Estimates from a network trained on simulations for known or invented materials (not first-principles results).

As<sub>3</sub>Ca<sub>2</sub>Rh<sub>4</sub>Sc in Imma, orthorhombic by ML-r2SCAN meta-GGA → interband part of Im ε(ω) at a photon energy of 1.5 eV 19.5
Ga<sub>12</sub>GeIn<sub>3</sub> in P4/mmm, tetragonal by ML-r2SCAN meta-GGA → interband part of Im ε(ω) at a photon energy of 1.5 eV 44.9